Estimates for ideal, clean interfaces

{"compound": "cubic lanthanum (100)/gallium arsenide (110) stack", "method": "ML-estimated r²SCAN+rVV10", "remark": "this method failed a lab check: work of separation", "ideal work of separation (W_sep) [J/m^2]": 2.13}